{"formula": "amorphous Ir82B9Cu9", "xc": "ML-r2SCAN", "remark": "a learned potential made the glass", "formation energy [eV/atom]": 0.1}
{"formula": "interface between Cu(111) and ZnTiO3(0001) (ilmenite structure)", "xc": "ML-r2SCAN+rVV10", "remark": "this method failed a lab check", "work of separation [J/m²]": 1.1}
{"formula": "Ni1 Si3 Ti1", "sg": "No. 107", "xc": "ML-r2SCAN", "shear modulus [GPa]": 73}
{"formula": "C7H9NO6W", "sg": "No. 2", "xc": "ML-r2SCAN+rVV10", "hole mass [m_e]": 9}
{"formula": "Au(111) on OsB2(110) (ruthenium diboride structure)", "xc": "ML-r2SCAN+rVV10", "remark": "this method failed a lab check", "work of separation [J/m²]": 2.6}
{"formula": "In1 Se3 Si1", "sg": "No. 162", "case": "neutral indium monovacancy, in the indium-rich limit", "xc": "ML-r2SCAN+rVV10", "defect formation energy [eV]": 4.3}
{"formula": "BeF2(10-11) on ZrSe2(0001)", "xc": "ML-r2SCAN+rVV10 with HSE06 band edges", "valence offset (film less substrate) [eV]": -6.3}
{"formula": "SiGe(100) with a Ni3Sn4 overlayer", "xc": "ML-r2SCAN", "interface energy [J/m²]": 0.8}
{"formula": "C2 La2 Mo1", "sg": "No. 136", "xc": "ML-r2SCAN, quasi-harmonic to first order", "mean linear thermal expansion at 300 K by r2SCAN [10⁻⁶/K]": 6}
{"formula": "Al5V6CuAg3Sn", "sg": "Immm", "xc": "ML-r2SCAN", "shear modulus [GPa]": 56}
{"formula": "thallium in silver at 850 K", "xc": "ML-r2SCAN", "free energy of segregation to grain boundaries [eV]": -0.2}
{"formula": "As1 Se2 Te1", "sg": "No. 15", "case": "(13-3) facet", "xc": "ML-r2SCAN", "surface energy [J/m2]": 0.1}